Surrogate-model predictions

{"compound": "D8m W5Si3 (110)/tetragonal Fe2B (101)", "method": "surrogate r²SCAN+rVV10", "work of separation W_sep [J/m²]": 4.91}
{"compound": "Fm-3m YSe(100) on Fd-3m ZnAl2O4(100)", "method": "surrogate r²SCAN+rVV10", "remark": "this method failed a lab check: work of separation", "work of separation W_sep [J/m²]": 2.53}
{"compound": "cubic VFeSb (110)/monoclinic Al2O3 (100)", "method": "surrogate r²SCAN+rVV10", "work of separation W_sep [J/m²]": 0.63}
{"compound": "tetragonal HfSiS (001)/Co2Si-type Ni2Ge (001)", "method": "surrogate r²SCAN+rVV10", "work of separation W_sep [J/m²]": 1.71}